Estimated by a model fitted to DFT

Formula & Method & Remark & Result \\
\hline
Fm-3m Rh(100)/F-43m InP(111)B interface & surrogate r²SCAN+rVV10 & this method failed a lab check: work of separation & work of interfacial separation 3.9 J m-2 \\
Pmmn CrSBr(001)/P2$_1$/c As$_2$Se$_3$(010) interface & surrogate r²SCAN+rVV10 & - & work of interfacial separation 0.2 J m-2 \\
Pm-3m NbIr3(111) on Pm-3m ZrIr3(111) & surrogate r²SCAN+rVV10 & - & work of interfacial separation 6.2 J m-2 \\
P4/mbm V$_3$B$_2$(100)/Pnnm PtGe$_2$(010) interface & surrogate r²SCAN+rVV10 & - & work of interfacial separation 4.5 J m-2 \\
Pmmn Cu$_3$Sn(021)/Im-3m Na(100) interface & surrogate r²SCAN+rVV10 & - & work of interfacial separation 1.3 J m-2 \\
Pm-3m PrMg(110)/Immm Ti$_3$B$_4$(001) interface & surrogate r²SCAN+rVV10 & - & work of interfacial separation 2 J m-2 \\
Pm-3m SmRh(110)/Pm-3m VIr$_3$(100) interface & surrogate r²SCAN+rVV10 & - & work of interfacial separation 4.3 J m-2 \\
Pbam Y$_4$C$_5$(010)/P6$_3$/mmc PtSn(10-11) interface & surrogate r²SCAN+rVV10 & - & work of interfacial separation 3 J m-2 \\
P6$_3$22 BaAl$_2$O$_4$(0001)/P312 SrGeTeO$_6$(0001) interface & surrogate r²SCAN+rVV10 & - & work of interfacial separation 1.4 J m-2 \\
P4/mmm TiAlN$_2$(001) [rock salt (100)]/I4/mcm V$_5$Si$_3$(100) interface & surrogate r²SCAN+rVV10 & - & work of interfacial separation 3.4 J m-2 \\
Pa-3 FeS$_2$(100)/R-3m NaLuS$_2$(10-14) interface & surrogate r²SCAN+rVV10 & - & work of interfacial separation 0.9 J m-2 \\
Pm-3m HoRh(100)/P-3m1 BaMg$_2$Bi$_2$(10-11) interface & surrogate r²SCAN+rVV10 & this method failed a lab check: work of separation & work of interfacial separation 1.9 J m-2 \\
P6$_3$22 Ni$_3$N(10-11)/Fm-3m Ca(110) interface & surrogate r²SCAN+rVV10 & - & work of interfacial separation 2.9 J m-2 \\
R-3m Sb(0001)/P6$_3$/mmc Ti(10-10) interface & surrogate r²SCAN+rVV10 & - & work of interfacial separation 2.8 J m-2 \\
P42/mnm V8N(100) on Pa-3 PtAs2(110) & surrogate r²SCAN+rVV10 & this method failed a lab check: work of separation & work of interfacial separation 4.1 J m-2 \\
Fm-3m ThSe(100)/I4/m Hf$_5$Te$_4$(110) interface & surrogate r²SCAN+rVV10 & - & work of interfacial separation 0.9 J m-2 \\
P6$_3$/mmc Cd(0001)/P-3m1 MgAl$_2$C$_2$(0001) interface & surrogate r²SCAN+rVV10 & this method failed a lab check: work of separation & work of interfacial separation 0.9 J m-2 \\
Bi(0001) on a Nb-terminated Nb$_2$AlC(0001) substrate & surrogate r²SCAN+rVV10 & this method has passed no lab check, and failed one on pairs that react & work of separation (WoS) 2.1 J m-2 \\
I41md NbP(001) on I4/mmm Sr4As2O(001) & surrogate r²SCAN+rVV10 & this method failed a lab check: work of separation & work of interfacial separation 1.4 J m-2 \\
I4/mmm HfH$_2$(112)/Pnnm FeP$_2$(010) interface & surrogate r²SCAN+rVV10 & this method failed a lab check: work of separation & work of interfacial separation 2.5 J m-2 \\
Pm-3m TiRu(100)/P-3m1 Ta$_2$C(01-11) interface & surrogate r²SCAN+rVV10 & - & work of interfacial separation 4.4 J m-2 \\
Immm Na2PtO2(011) on P-43m Cu3VS4(110) & surrogate r²SCAN+rVV10 & - & work of interfacial separation 1 J m-2 \\
Na(110) on a RuB$_2$(110) substrate & surrogate r²SCAN+rVV10 & this method has passed no lab check, and failed one on pairs that react & work of separation (WoS) 1.8 J m-2 \\
P63/mmc PdTe(10-10) on P63/mmc Lu(10-10) & surrogate r²SCAN+rVV10 & - & work of interfacial separation 3.1 J m-2 \\